These calculated values have been blurred a little, so none is exact.

If approximate HSE06 + SOC is used for the interface of Al<sub>0.8125</sub>Ga<sub>0.1875</sub>As<sub>0.875</sub>P<sub>0.125</sub> with Al<sub>0.9375</sub>In<sub>0.0625</sub>As (substrate: GaAs(001)), the resulting conduction band discontinuity ΔE<sub>c</sub> (positive if higher in In<sub>0.0625</sub>Al<sub>0.9375</sub>As) is 0.16 eV.
The conduction band discontinuity ΔE<sub>c</sub> (positive if higher in ZnO) for the interface of Zn<sub>0.625</sub>Mg<sub>0.375</sub>O with ZnO (substrate: In<sub>0.3125</sub>Al<sub>0.6875</sub>N(0001)), according to approximate HSE06 + SOC, is -0.4 eV.
Applied to the interface of β-Al<sub>1.25</sub>In<sub>0.5</sub>Ga<sub>0.25</sub>O<sub>3</sub> with β-Ga<sub>1.25</sub>Al<sub>0.75</sub>O<sub>3</sub> (substrate: β-Ga<sub>2</sub>O<sub>3</sub>(010)), approximate dielectric-dependent hybrid + SOC gives the conduction band discontinuity ΔE<sub>c</sub> (positive if higher in β-Al<sub>0.75</sub>Ga<sub>1.25</sub>O<sub>3</sub>) as about 0.32 eV.
The entry for In0.8125Al0.1875As0.375P0.625/In0.4375Al0.5Ga0.0625As on InP(110) records the approximate HSE06 + SOC conduction band discontinuity ΔE<sub>c</sub> (positive if higher in In<sub>0.4375</sub>Al<sub>0.5</sub>Ga<sub>0.0625</sub>As) as about -0.02 eV.
[approximate HSE06 + SOC] The conduction band discontinuity ΔE<sub>c</sub> (positive if higher in Si<sub>0.65625</sub>Ge<sub>0.25</sub>Sn<sub>0.09375</sub>) for the interface of Ge with Si<sub>0.65625</sub>Ge<sub>0.25</sub>Sn<sub>0.09375</sub> (substrate: Ge(001)) is -0.29 eV.
This section concerns the interface of InAs with In<sub>0.125</sub>Al<sub>0.875</sub>As<sub>0.25</sub>Sb<sub>0.75</sub> (substrate: GaSb(001)), whose conduction band discontinuity ΔE<sub>c</sub> (positive if higher in In<sub>0.125</sub>Al<sub>0.875</sub>As<sub>0.25</sub>Sb<sub>0.75</sub>) in approximate HSE06 + SOC is about 1.58 eV.
Here the conduction band discontinuity ΔE<sub>c</sub> (positive if higher in CdTe) for Hg0.25Mg0.75Te/CdTe on CdTe(001) is given by approximate HSE06 + SOC as about -0.14 eV.
For the interface of SrTiO<sub>3</sub> with BaGe<sub>0.75</sub>Hf<sub>0.25</sub>O<sub>3</sub> (substrate: NdGaO<sub>3</sub>(001)) (remark: this method failed a lab check: barrier for electrons), the approximate dielectric-dependent hybrid + SOC conduction band discontinuity ΔE<sub>c</sub> (positive if higher in BaHf<sub>0.25</sub>Ge<sub>0.75</sub>O<sub>3</sub>) is about 0.21 eV.
In this work, the conduction band discontinuity ΔE<sub>c</sub> (positive if higher in Hg<sub>0.5</sub>Zn<sub>0.5</sub>Se) for In0.0625Ga0.9375As0.6875Sb0.3125/Hg0.5Zn0.5Se on InP(110) (remark: this method failed a lab check: barrier for electrons) at the approximate HSE06 + SOC level is -0.44 eV.
For the conduction band discontinuity ΔE<sub>c</sub> (positive if higher in Si<sub>0.375</sub>Ge<sub>0.59375</sub>Sn<sub>0.03125</sub>) for Si/Si0.375Ge0.59375Sn0.03125 on Si0.875Ge0.125(001), the approximate HSE06 + SOC value is 0.32 eV.
Entry for CdS0.75Se0.25/MgSe0.875Te0.125 on InP(001): approximate HSE06 + SOC conduction band discontinuity ΔE<sub>c</sub> (positive if higher in MgSe<sub>0.875</sub>Te<sub>0.125</sub>) = about 1.3 eV.
For GaAs/Al0.8125Ga0.1875P0.625Sb0.375 on GaAs(001), the conduction band discontinuity ΔE<sub>c</sub> (positive if higher in Al<sub>0.8125</sub>Ga<sub>0.1875</sub>P<sub>0.625</sub>Sb<sub>0.375</sub>) expected from approximate HSE06 + SOC is 0.0 eV.
Approximate dielectric-dependent hybrid + SOC | β-Al0.75Ga1.25O3/β-Al1.25In0.25Ga0.5O3 on β-Ga2O3(001) | conduction band discontinuity ΔE<sub>c</sub> (positive if higher in β-Al<sub>1.25</sub>In<sub>0.25</sub>Ga<sub>0.5</sub>O<sub>3</sub>) | about 0.05 eV
